Output of a DFT surrogate for known or invented materials (not first-principles results)

Ca3Cr2O8 [C2/c], Cr and Ca on each other's sites, charge: 0
functional: ML-r²SCAN
defect formation energy E_form of a closely spaced antisite pair: 3.85 eV

Hf₃CsN₄ [R3̄m, #166], pair of Cs_Hf and Hf_Cs antisite defects, charge: 0
functional: ML-r²SCAN
defect formation energy E_form of a closely spaced antisite pair: 5.88 eV

RhNiGe₂ [P2₁/m, #11], pair of Rh_Ge and Ge_Rh antisite defects, charge: 0
functional: ML-r²SCAN
defect formation energy E_form of a closely spaced antisite pair: 2.24 eV

SnPdIn [P-62m], In and Pd on each other's sites, charge: 0
functional: ML-r²SCAN
defect formation energy E_form of a closely spaced antisite pair: 1.25 eV

BiPt₄Sr₂Sb₃ [P4̄m2, #115], pair of Pt_Sr and Sr_Pt antisite defects, charge: 0
functional: ML-r²SCAN
defect formation energy E_form of a closely spaced antisite pair: 3.26 eV

IrV [Pmma, #51], Ir–V exchange defect, charge: 0
functional: ML-r²SCAN
defect formation energy E_form of a closely spaced antisite pair: 1.59 eV

InCo₂Si₃ [P4/mmm, #123], pair of Co_In and In_Co antisite defects, charge: 0
functional: ML-r²SCAN
defect formation energy E_form of a closely spaced antisite pair: 2.68 eV

UCaK₂F₈ [I4̄m2, #119], pair of Ca_K and K_Ca antisite defects, charge: 0
functional: ML-r²SCAN+U
defect formation energy E_form of a closely spaced antisite pair: -0.01 eV

La₇Po₈ [Fm3̄m, #225], pair of Po_La and La_Po antisite defects, charge: 0
functional: ML-r²SCAN+rVV10
defect formation energy E_form of a closely spaced antisite pair: 5.72 eV

Bi₂TeSe₂ [R3m, #160], pair of Bi_Te and Te_Bi antisite defects, charge: 0
functional: ML-r²SCAN+rVV10
defect formation energy E_form of a closely spaced antisite pair: 1.52 eV

GaAgSeS [I2₁2₁2₁, #24], pair of Ga_Ag and Ag_Ga antisite defects, charge: 0
functional: ML-r²SCAN
defect formation energy E_form of a closely spaced antisite pair: 1.30 eV

NiScGe₃ [Cmmm, #65], pair of Ge_Ni and Ni_Ge antisite defects, charge: 0
functional: ML-r²SCAN
defect formation energy E_form of a closely spaced antisite pair: 1.66 eV

Zn₃OF₄ [Cc, #9], pair of O_Zn and Zn_O antisite defects, charge: 0
functional: ML-r²SCAN
defect formation energy E_form of a closely spaced antisite pair: 5.70 eV

W5As3 [I4/mcm], W and As on each other's sites, charge: 0
functional: ML-r²SCAN
defect formation energy E_form of a closely spaced antisite pair: 2.26 eV

PdCd₈Zr₇O₂₄ [P2₁2₁2₁, #19], pair of Cd_Zr and Zr_Cd antisite defects, charge: 0
functional: ML-r²SCAN
defect formation energy E_form of a closely spaced antisite pair: 0.59 eV

ScSi₃ [Pm3̄m, #221], pair of Si_Sc and Sc_Si antisite defects, charge: 0
functional: ML-r²SCAN
defect formation energy E_form of a closely spaced antisite pair: 2.24 eV

Cu₄Zr₅ [I4/mmm, #139], pair of Zr_Cu and Cu_Zr antisite defects, charge: 0
functional: ML-r²SCAN
defect formation energy E_form of a closely spaced antisite pair: 1.41 eV

Ga₂InYS₆ [C2/c, #15], pair of Ga_Y and Y_Ga antisite defects, charge: 0
functional: ML-r²SCAN
defect formation energy E_form of a closely spaced antisite pair: 1.36 eV

Fe₂AsS₃ [P2₁, #4], pair of As_Fe and Fe_As antisite defects, charge: 0
functional: ML-r²SCAN
defect formation energy E_form of a closely spaced antisite pair: 3.78 eV

Y6Al2CN [Fm-3m], Y and C on each other's sites, charge: 0
functional: ML-r²SCAN
defect formation energy E_form of a closely spaced antisite pair: 7.82 eV

Mn₂ZrSi₂ [P4/nmm, #129], pair of Mn_Si and Si_Mn antisite defects, charge: 0
functional: ML-r²SCAN
defect formation energy E_form of a closely spaced antisite pair: 2.01 eV

AlHgYb [P6₃mc, #186], pair of Hg_Al and Al_Hg antisite defects, charge: 0
functional: ML-r²SCAN
defect formation energy E_form of a closely spaced antisite pair: 0.40 eV

Rh₂₄Hg₄TlMg₃Y₁₄ [P4/mmm, #123], pair of Y_Hg and Hg_Y antisite defects, charge: 0
functional: ML-r²SCAN
defect formation energy E_form of a closely spaced antisite pair: 0.37 eV

Ta₇TlO₁₉ [P6̄c2, #188], pair of Ta_Tl and Tl_Ta antisite defects, charge: 0
functional: ML-r²SCAN
defect formation energy E_form of a closely spaced antisite pair: 1.57 eV

BiSr₃RbSeS₄ [Cc, #9], pair of Rb_Bi and Bi_Rb antisite defects, charge: 0
functional: ML-r²SCAN+rVV10
defect formation energy E_form of a closely spaced antisite pair: 0.98 eV

AlGaS₃ [Cmc2₁, #36], pair of Al_Ga and Ga_Al antisite defects, charge: 0
functional: ML-r²SCAN+rVV10
defect formation energy E_form of a closely spaced antisite pair: 0.18 eV

TiCaF₅ [C2/c, #15], pair of Ca_Ti and Ti_Ca antisite defects, charge: 0
functional: ML-r²SCAN+U
defect formation energy E_form of a closely spaced antisite pair: 1.87 eV

Mg14CoFeO16 [P4/mmm], Mg and Fe on each other's sites, charge: 0
functional: ML-r²SCAN+U
defect formation energy E_form of a closely spaced antisite pair: -0.16 eV

SnRhF₇ [C222₁, #20], pair of Sn_Rh and Rh_Sn antisite defects, charge: 0
functional: ML-r²SCAN
defect formation energy E_form of a closely spaced antisite pair: 1.04 eV

Fe₉Zr₂Y [R3̄m, #166], pair of Zr_Fe and Fe_Zr antisite defects, charge: 0
functional: ML-r²SCAN
defect formation energy E_form of a closely spaced antisite pair: 1.43 eV

Al₃BC₃ [P3̄c1, #165], pair of C_Al and Al_C antisite defects, charge: 0
functional: ML-r²SCAN
defect formation energy E_form of a closely spaced antisite pair: 6.52 eV

Na4PtO6 [R-3c], Pt and Na on each other's sites, charge: 0
functional: ML-r²SCAN
defect formation energy E_form of a closely spaced antisite pair: 2.11 eV